Estimates, from a fitted model

Columns: ML-estimated atomic volume [Å³]; ML-estimated heat of formation [eV/atom]
ErAuB4 = 10.92 -0.51
C12H8Cl2GeO4Se2 = 13.38 -0.28
Sr2ZrSi2F16 = 13.52 -3.84
Si0.58Ge0.42O2 = 12.74 -2.66
K2HAsO4 = 15.21 -1.80
NiFe2F6 = 11.74 -2.44
La21Fe8Sb7N12 = 22.4 -1.19
Ag2CdSiSe4 = 25.0 -0.43
RbIn3CuAu = 24.8 -0.23
KCr3S8 (space group Pnma) = 19.38 -0.82
H9C6S3O = 11.37 -0.05
CsBa2Cu2F9 = 16.26 -3.06
K3CoP6C6 = 22.4 0.10
Sr2TbNbO6 = 14.19 -3.40
As2Te1.8C10.2S2F21 = 14.96 -1.31
Ga10Ag7I = 18.97 -0.08
InFeZnO4 = 11.61 -1.82
BaTa2O13Cl2 = 14.88 -1.55
Bi2WO4(AsO3)2 = 13.63 -1.59
FeSeO4F = 12.80 -1.33
Ni2YNbO6 = 11.12 -2.52
Rb4BaCr3O12 = 17.94 -2.21
CeFe10Bi4 (space group Pnma) = 16.51 0.04
TlAg2 = 19.76 0.04
GaO2 = 10.30 -1.75
Ba3CrN4 (space group Pmn21) = 19.68 -0.97
NaLi2BCO5 = 10.06 -2.27
Ni50Fe33In17 = 13.05 -0.09
KSnP2O7F = 14.18 -2.49
Er4CdNi2Ge4 = 19.26 -0.80
Bi2Se2.82S0.18 = 28.1 -0.29
Cu8NiSe6 = 17.20 -0.20